* C8H14F2Cr2N4S2 in P2_1/c: ML-r2SCAN + spin-orbit coupling band gap E_g including spin-orbit coupling (r2SCAN) 2.3 eV
* RbKTl2Cl4 in P2/m: ML-r2SCAN + spin-orbit coupling band gap E_g including spin-orbit coupling (r2SCAN) 3.6 eV
* Sr7Ta2O12 in R32: ML-r2SCAN + spin-orbit coupling band gap E_g including spin-orbit coupling (r2SCAN) 4.2 eV
* Sn3(V2O7)2 in P-1: ML-r2SCAN + spin-orbit coupling band gap E_g including spin-orbit coupling (r2SCAN) 0.6 eV
* BaRaV4Ge2O16 in P-1: ML-r2SCAN + spin-orbit coupling band gap E_g including spin-orbit coupling (r2SCAN) 3.3 eV
* Ga8SbAs7 in F-43m: ML-r2SCAN + spin-orbit coupling band gap E_g including spin-orbit coupling (r2SCAN) 0.4 eV
* Th3Te4Se2I3Br3 in Ima2: ML-r2SCAN + spin-orbit coupling band gap E_g including spin-orbit coupling (r2SCAN) 0.7 eV
* K2PdP2 in Cmcm: ML-r2SCAN + spin-orbit coupling band gap E_g including spin-orbit coupling (r2SCAN) 1.1 eV
* Na4P2Se6 in P-1: ML-r2SCAN + spin-orbit coupling band gap E_g including spin-orbit coupling (r2SCAN) 2.3 eV
* Hf(O2)(SO4) in Pnma: ML-r2SCAN + spin-orbit coupling band gap E_g including spin-orbit coupling (r2SCAN) 3.7 eV
* ZrSiTe4 in P-1: ML-r2SCAN + spin-orbit coupling band gap E_g including spin-orbit coupling (r2SCAN) 0.4 eV
* K8Zr3MnBeS12 in R3m: ML-r2SCAN + spin-orbit coupling band gap E_g including spin-orbit coupling (r2SCAN) 1.2 eV
* CsPb(HF2)3 in P2: ML-r2SCAN + spin-orbit coupling band gap E_g including spin-orbit coupling (r2SCAN) 5.0 eV
* Si3(P2O7)2 in P21/c: ML-r2SCAN + spin-orbit coupling band gap E_g including spin-orbit coupling (r2SCAN) 6.0 eV
* C17H17ClN2O3 in P-1: ML-r2SCAN + spin-orbit coupling band gap E_g including spin-orbit coupling (r2SCAN) 2.7 eV
* TiSnWO7 in R-3m: ML-r2SCAN + spin-orbit coupling band gap E_g including spin-orbit coupling (r2SCAN) 2.4 eV